Values estimated by a neural network for real and hypothetical materials

GaNbRu₂ [P4/mmm] was studied in ML-DFT-r2SCAN, where its highest plasma frequency equals 3.89 eV.

Within ML-DFT-r2SCAN, Al₆Sr₅O₁₄ [P4₂/mnm] is found to have a highest polar longitudinal frequency of 932 cm-1.

Within ML-DFT-r2SCAN, CaNi4Rh3 [P4/mmm] is found to have a Poisson ratio of 0.310.

amorphous Zr73Ba27 oxide was studied in ML-r2SCAN+rVV10 (remark: a learned potential made the glass), where its mean coordination of the cations equals 6.52.